Estimates, from a fitted model

Specification: ML-estimated Debye temperature of Hg4Ir3Bi6Pt5, 170 K
For Y3MgP: ML-estimated volume per atom ≈ 25.8 Å³